Estimates, from a fitted model

Columns: ML-estimated c lattice parameter [Å]; ML-estimated volume per atom [Å³]; ML-estimated bulk modulus [gigapascals]; ML-estimated point of fusion [kelvins]; ML-estimated shear modulus [GPa]
tetragonal Er2Be2SiS7 (P-421m) 5.53 19.01 76 1530 38.0
tetragonal Li2La2Sn3O10 (I4/mmm) 15.76 12.60 139 1916 73
hexagonal SrAuGe (P63/mmc) 10.02 24.5 64 1287 28.9
shandite-type Pd3Pb2S2 13.98 20.2 66 1030 21.4
NdCo4Sb (P6/mmm) 4.961 15.42 120 1508 47.0
tetragonal Cu2Os0.97Ir0.03Cl4O2 (I4/mmm) 10.62 19.49 26.4 679 14.3
tetragonal As2S2O3 (I-4c2) 6.80 18.83 13.3 450 9.3
tetragonal Co4Ge10Sc5 (P4/mbm) 4.789 16.22 116 1368 57
PrMgTeO (P4/nmm) 11.74 21.7 65 1790 34.9
hexagonal In1.824Ga0.076Mo6Se6 (P63/m) 5.07 22.0 37.0 1242 19.8
hexagonal SrNi6Bi6 (P6/mmm) 5.90 20.3 78 1096 31.0
tetragonal Sr2AsO3F (P4/nmm) 10.22 16.57 59 1434 29.5
tetragonal SrSmFeCuS5 (P4mm) 8.30 20.9 61 1283 29.1
tetragonal Ir0.14Cr0.86O2 (P42/mnm) 4.309 9.75 243 1752 100
tetragonal Mg2TeSe (P4/nmm) 10.21 29.1 45.7 1530 14.3
TbGaGe (I41md) 10.35 20.4 82 1465 46.8
tetragonal K0.7Li2Ta3Eu1.3O10 (I4/mmm) 20.99 12.48 120 1747 76
tetragonal Sb2AuO5 (P4/ncc) 10.92 13.44 106 1278 52
rhombohedral Ba4TiRu3O12 (R-3m) 26.83 13.59 134 1734 47.3
tetragonal CeLu2Si2C (P4/mmm) 6.90 20.4 94 1958 56
tetragonal Mo4.8Fe0.2Si3 (I4/mcm) 5.10 14.13 245 2286 123
rhombohedral CeO12Sc3Y4 (R32) 11.08 13.10 165 2358 77
tetragonal ZrSi2Ru2 (I4/mmm) 9.47 15.10 189 2303 98
hexagonal Ce3Ga1.52In0.08Fe0.1S7 (P63) 7.74 23.3 64 1639 27.0